1. KCl (100) [Fm-3m] on a 4H SiC (11-20) substrate: ML-r²SCAN+rVV10 (remark: this method failed a lab check) work per unit area to separate the interface into two free surfaces 0.57 J/m2
2. C10H11N3O3 (space group Cc): ML-r²SCAN+U K0 13.3 GPa
3. cubic Pb2HfSbO6 (space group Fm-3m, cubic): ML-PBEsol K0 162 GPa
4. RbNaHfF6 (space group P-31c), Na migration by the vacancy mechanism, charge: 1, path: the easiest: ML-r²SCAN on a learned potential's paths Em 0.78 eV
5. 1L ZrS2/NiSi2 (111): ML-r²SCAN+rVV10 rigid work of separation 0.72 J/m2
6. Ti3Pd2Te (space group I4/mmm): ML-r2SCAN predicted Eg 0.00 eV
7. rhombohedral Y6Al3In3Ag2Ge4 (space group R3m, rhombohedral), silver–yttrium anti-site defect pair, charge: 0: ML-r2SCAN formation energy of a pair of neighbouring anti-site defects 1.91 eV
8. trigonal LiLuF4 (LLF) (space group P-3, trigonal): ML-r2SCAN formation enthalpy -3.90 eV/atom
9. tetragonal LiZnAs (lithium zinc arsenide) (space group P4/nmm, tetragonal), (103) facet: ML-r2SCAN E_surf 0.49 J/m2
10. trigonal Mg5ZnSb4 (10-13) surface (space group P3m1, trigonal): ML-r2SCAN E_surf 0.44 J/m2
11. monoclinic Hg2SeS4 (space group C2, monoclinic), Sb incorporated on the S sublattice (Sb_S), in the growth limit that most favours this defect: ML-r²SCAN with HSE06 band edges (remark: further charges may be stable) E_form (EF at midgap) 1.43 eV
12. tetragonal CaMn6V7O24 (space group P4_2/mnm, tetragonal): ML-r²SCAN+U K0 179 GPa
13. cubic RhGe (rhodium germanide) (space group P2_13, cubic): ML-r2SCAN electron-phonon resistivity at 300 K 65 micro-ohm cm
14. Sn (100) bonded to Sc2Si2O7 (110): ML-r²SCAN+rVV10 with HSE06 band edges ΦBn 1.89 eV
15. tetragonal GaAlTa2O8 (space group I-4, tetragonal): ML-r²SCAN, quasi-harmonic to first order average linear CTE at 300 K (r2SCAN) 4.9 ppm/°C
16. orthorhombic KLaNb2O7 (010) surface (space group Imma, orthorhombic), from the bulk band edges: ML-r2SCAN ionization potential 5.08 eV
17. triclinic Pb2Cu(SeO3)3 (01-4) surface (space group P-1, triclinic): ML-r²SCAN+U E_surf 0.31 J/m2
18. CsClO4 (space group Pnma): ML-r2SCAN (remark: without LO-TO splitting) highest phonon wavenumber at q = 0 (without LO–TO splitting) 1183 cm⁻¹
19. Hf3SnC (space group Pm-3m), (310) surface: ML-PBEsol workfunction 3.69 eV
20. Tb3GaTe2 (space group Immm): ML-r²SCAN+rVV10 formation enthalpy -1.34 eV/atom
21. NiB on SiGe(001): ML-r²SCAN with HSE06 band edges (remark: this method failed a lab check) ΦBn 0.70 eV
22. In0.0625Ga0.9375As/In0.375Al0.625As interface, pseudomorphic on InP(001): ML-HSE06 + spin-orbit coupling (remark: this method failed a lab check) band offset VBM(first layer) − VBM(second layer) 0.45 eV
23. BaAg5 (11-21) [P6/mmm]/YCuO2 (10-10) [P6_3/mmc]: ML-r²SCAN+rVV10 with HSE06 band edges (remark: this method failed a lab check) ΦBn 1.53 eV
24. rhombohedral BaGeF6 (barium hexafluorogermanate) (space group R-3m, rhombohedral), K incorporated on the Ba sublattice (K_Ba): ML-r²SCAN with HSE06 band edges (remark: further charges may be stable) transition level ε(-1/0) measured from the VBM 1.96 eV
25. tetragonal CaTbPt6 (space group P4/mmm, tetragonal): ML-r2SCAN electron-phonon resistivity at 300 K 17.3 micro-ohm cm
26. trigonal AsMg11Te12 (space group P3m1, trigonal): ML-r2SCAN formation enthalpy -0.91 eV/atom
27. 1L Bi2Te3/Sn (101): ML-r²SCAN+rVV10 rigid work of separation 0.41 J/m2
28. SrMg3In (space group R3m): ML-r2SCAN predicted Eg 0.00 eV
29. monoclinic Ca6La6MgSb4Rh (space group C2/m, monoclinic): ML-r²SCAN+rVV10 K0 41.1 GPa
30. monoclinic Sr2CTeS2 (space group C2/c, monoclinic): ML-r²SCAN and r²SCAN+rVV10 ε_inf 4.83
31. trigonal NbCo3NiAs12Rh3 (space group P-3m1, trigonal): ML-r2SCAN K0 153 GPa
32. a-Ge0.21Si0.18As0.18Te0.43: ML-r²SCAN+rVV10 (remark: a learned potential made the glass) formation energy per atom (E_form) 0.06 eV/atom